Values estimated by a neural network for real and hypothetical materials.

Si6Sb3AsPt2 (P21) was studied in ML-r2SCAN meta-GGA, where its hole polaron mass equals 0.264 m_e.
Within ML-r2SCAN+rVV10 and r2SCAN, Ba3Sb2As (P-62m) is found to have a hole polaron mass of 0.93 m_e.
orthorhombic SrIn$_2$GeO$_6$ (Cmmm) was studied in ML-r2SCAN meta-GGA, where its hole polaron mass equals 6.1 m_e.
Within ML-r2SCAN meta-GGA, trigonal H$_{22}$C$_{22}$SeN$_2$O$_7$ (P$\bar{3}$) is found to have a hole polaron mass of 10.4 m_e.
Within ML-r2SCAN meta-GGA, Ba2BiTaO6 (Fm-3m) is found to have a hole polaron mass of 0.72 m_e.
cubic Ta$_2$SbAsRu$_2$ (F$\bar{4}$3m) was studied in ML-r2SCAN meta-GGA, where its hole polaron mass equals 0.56 m_e.
orthorhombic Ba$_2$Y$_2$Mg$_4$Cu$_2$Te$_5$Se$_5$ (Cmcm) was studied in ML-r2SCAN+rVV10 and r2SCAN, where its hole polaron mass equals 0.68 m_e.
Within ML-r2SCAN meta-GGA, Ba4P3 (Pbam) is found to have a hole polaron mass of 1.13 m_e.
Within ML-r2SCAN meta-GGA, NiTm2S4 (Pnma) is found to have a hole polaron mass of 1.68 m_e.
Within ML-r2SCAN meta-GGA, Li2ZnSiTe2S2 (P-1) is found to have a hole polaron mass of 0.88 m_e.
Within ML-r2SCAN meta-GGA, trigonal actinium lanthanum silver sulfide AcLa$_2$Ag$_3$S$_6$ (P$\bar{3}$m1) is found to have a hole polaron mass of 1.46 m_e.
Within ML-r2SCAN+rVV10 and r2SCAN, Na2Al7Ga2Si43P11 (P-1) is found to have a hole polaron mass of 0.89 m_e.
Within ML-r2SCAN+rVV10 and r2SCAN, MgTl3In9Te13 (C222) is found to have a hole polaron mass of 0.63 m_e.
monoclinic calcium tin arsenide Ca$_5$Sn$_2$As$_6$ (P2/m) was studied in ML-r2SCAN+rVV10 and r2SCAN, where its hole polaron mass equals 0.41 m_e.
Within ML-r2SCAN+rVV10 and r2SCAN, orthorhombic rubidium cadmium gold sulfide RbCdAuS$_2$ (Pcca) is found to have a hole polaron mass of 1.74 m_e.
Within ML-r2SCAN meta-GGA, Ba2CdO6W (Fm-3m) is found to have a hole polaron mass of 5.2 m_e.
trigonal barium lithium sulfide BaLi$_2$S$_2$ (P$\bar{3}$m1) was studied in ML-r2SCAN meta-GGA, where its hole polaron mass equals 1.68 m_e.
orthorhombic rubidium bismuth oxide RbBiO$_3$ (Pcca) was studied in ML-r2SCAN meta-GGA, where its hole polaron mass equals 14.4 m_e.
Within ML-r2SCAN meta-GGA, LaBiZnO4 (Cm) is found to have a hole polaron mass of 5.7 m_e.
Within ML-r2SCAN+rVV10 and r2SCAN, Si5Ge2Se8S6 (Pmc21) is found to have a hole polaron mass of 1.94 m_e.
Within ML-r2SCAN meta-GGA, monoclinic aluminum iridium oxide AlIrO$_3$ (C2/m) is found to have a hole polaron mass of 3.04 m_e.
monoclinic lithium magnesium niobium nitride Li$_3$Mg$_2$NbN$_4$ (C2/c) was studied in ML-r2SCAN meta-GGA, where its hole polaron mass equals 2.80 m_e.
Within ML-r2SCAN meta-GGA, monoclinic Ca$_5$SeS$_4$ (C2/m) is found to have a hole polaron mass of 1.08 m_e.
Within ML-r2SCAN meta-GGA, cubic Sr$_2$ZnSeO$_6$ (Fm$\bar{3}$m) is found to have a hole polaron mass of 4.7 m_e.
Within ML-r2SCAN+rVV10 and r2SCAN, Bi2Se2Te (Pnma) is found to have a hole polaron mass of 0.55 m_e.
Cs3Na2Bi5Te10 (P21) was studied in ML-r2SCAN+rVV10 and r2SCAN, where its hole polaron mass equals 0.89 m_e.
hexagonal strontium cerium nitride SrCeN$_2$ (P6$_3$/mmc) was studied in ML-r2SCAN meta-GGA, where its hole polaron mass equals 1.55 m_e.
rhombohedral Tl$_4$SiGeO$_6$ (R3m) was studied in ML-r2SCAN+rVV10 and r2SCAN, where its hole polaron mass equals 4.1 m_e.
monoclinic Be$_2$Sn$_2$Sb$_3$P (C2) was studied in ML-r2SCAN+rVV10 and r2SCAN, where its hole polaron mass equals 0.190 m_e.
orthorhombic Mg$_3$TeS$_2$ (Immm) was studied in ML-r2SCAN meta-GGA, where its hole polaron mass equals 0.95 m_e.
tetragonal ZnSi$_3$Pd$_3$Se$_{10}$ (I4mm) was studied in ML-r2SCAN+rVV10 and r2SCAN, where its hole polaron mass equals 1.48 m_e.
rhombohedral Bi$_2$Te$_2$S (R$\bar{3}$m) was studied in ML-r2SCAN+rVV10 and r2SCAN, where its hole polaron mass equals 0.223 m_e.